Surrogate-model predictions

* TaN(11-20) (P-6m2)/tetragonal Ti3Ge(101) interface: estimated r2SCAN+rVV10 work per unit area to separate the interface into two free surfaces 4.2 J/m2
* cubic ScNiBi(110)/tetragonal Ba2ZrO4(001) interface: estimated r2SCAN+rVV10 work per unit area to separate the interface into two free surfaces 1.2 J/m2
* MAX-phase Ti2AlN(0001)/cubic RbI(110) interface: estimated r2SCAN+rVV10 (remark: this method failed a lab check: work of separation) work per unit area to separate the interface into two free surfaces 0.5 J/m2
* Pm-3m Fe4N(111) on P42/mnm IrO2(101): estimated r2SCAN+rVV10 work per unit area to separate the interface into two free surfaces 4.8 J/m2
* oP10-CrB4(001)/cubic Ir(111) interface: estimated r2SCAN+rVV10 work per unit area to separate the interface into two free surfaces 5.1 J/m2
* I4/mcm Mo5Ge3(110) on R-3m PtCoO2(0001): estimated r2SCAN+rVV10 work per unit area to separate the interface into two free surfaces 5.9 J/m2
* cubic ZnAl2O4(100)/PbFCl-type NdOCl(001) interface: estimated r2SCAN+rVV10 work per unit area to separate the interface into two free surfaces 1.6 J/m2
* tetragonal SnO2(101)/tetragonal La2Pd2O5(110) interface: estimated r2SCAN+rVV10 work per unit area to separate the interface into two free surfaces 1.9 J/m2
* Pm-3m YbIn(100) on I4/mmm HfH2(101): estimated r2SCAN+rVV10 work per unit area to separate the interface into two free surfaces 1.9 J/m2
* tetragonal TiAl3(101)/cubic CoAl(110) interface: estimated r2SCAN+rVV10 work per unit area to separate the interface into two free surfaces 3.6 J/m2
* P-6m2 WN(0001) on P42/mnm MgF2(100): estimated r2SCAN+rVV10 (remark: this method failed a lab check: work of separation) work per unit area to separate the interface into two free surfaces 0.6 J/m2
* R-3m PtTe(0001) on P-3m1 Ge2As2Te5(0001): estimated r2SCAN+rVV10 (remark: this method failed a lab check: work of separation) work per unit area to separate the interface into two free surfaces 0.5 J/m2
* cubic V3Sn(111)/rhombohedral Th3N4(0001) interface: estimated r2SCAN+rVV10 (remark: this method failed a lab check: work of separation) work per unit area to separate the interface into two free surfaces 3.2 J/m2
* Ni2Si(210) (Co2Si structure) with a Mg(0001) overlayer: estimated r2SCAN+rVV10 (remark: this method has passed no lab check, and failed one on pairs that react) reversible work per unit area to separate the interface into two free surfaces 2.4 J/m2
* rhombohedral Bi3Se4(0001)/cubic BaNbO3(111) interface: estimated r2SCAN+rVV10 work per unit area to separate the interface into two free surfaces 2 J/m2
* fcc Co(100)/monoclinic Nb2Se(001) interface: estimated r2SCAN+rVV10 work per unit area to separate the interface into two free surfaces 2.2 J/m2
* Fm-3m PaAs(100) on P42/mnm RuO2(100): estimated r2SCAN+rVV10 work per unit area to separate the interface into two free surfaces 4.3 J/m2
* cubic MgAu(110)/rhombohedral ScCl3(0001) interface: estimated r2SCAN+rVV10 (remark: this method failed a lab check: work of separation) work per unit area to separate the interface into two free surfaces 0.3 J/m2
* cubic MgAg(100)/orthorhombic YSi(111) interface: estimated r2SCAN+rVV10 work per unit area to separate the interface into two free surfaces 1.7 J/m2
* Fm-3m ErSb(100) on I4/m Zr5Te4(110): estimated r2SCAN+rVV10 work per unit area to separate the interface into two free surfaces 0.8 J/m2
* P63/mmc Ti2AlC(0001) on P42/mnm RuO2(100): estimated r2SCAN+rVV10 work per unit area to separate the interface into two free surfaces 5.5 J/m2
* TiC(001) (rock salt structure) with a Pb(111) overlayer: estimated r2SCAN+rVV10 (remark: this method has passed no lab check, and failed one on pairs that react) reversible work per unit area to separate the interface into two free surfaces 1.1 J/m2
* Pm-3m TmMg(100) on I-42d AgGaSe2(103): estimated r2SCAN+rVV10 (remark: this method failed a lab check: work of separation) work per unit area to separate the interface into two free surfaces 2.8 J/m2
* CrB-type TaB(010)/tetragonal FeNi(100) interface: estimated r2SCAN+rVV10 work per unit area to separate the interface into two free surfaces 4.6 J/m2
* hexagonal Pt2Si3(10-10)/cubic HfW2(100) interface: estimated r2SCAN+rVV10 work per unit area to separate the interface into two free surfaces 4.6 J/m2
* tetragonal PtS(110)/rhombohedral KDyS2(10-11) interface: estimated r2SCAN+rVV10 work per unit area to separate the interface into two free surfaces 1 J/m2
* Pm-3m HoHg(111) on Pbcn W2C(010): estimated r2SCAN+rVV10 work per unit area to separate the interface into two free surfaces 3.8 J/m2
* Fm-3m HfC(100) on Fm-3m KF(100): estimated r2SCAN+rVV10 (remark: this method failed a lab check: work of separation) work per unit area to separate the interface into two free surfaces 0.4 J/m2
* hexagonal Ti2AlC(0001)/cubic Mg2Ge(111) interface: estimated r2SCAN+rVV10 (remark: this method failed a lab check: work of separation) work per unit area to separate the interface into two free surfaces 2 J/m2
* β-Mo2N(001)/cubic BeSe(110) interface: estimated r2SCAN+rVV10 (remark: this method failed a lab check: work of separation) work per unit area to separate the interface into two free surfaces 1.2 J/m2
* CsCl-type YbPd(111)/L21 Co2FeAl(110) interface: estimated r2SCAN+rVV10 work per unit area to separate the interface into two free surfaces 2.8 J/m2
* Pm-3m NdZn(100) on F-43m InP(100): estimated r2SCAN+rVV10 (remark: this method failed a lab check: work of separation) work per unit area to separate the interface into two free surfaces 2.7 J/m2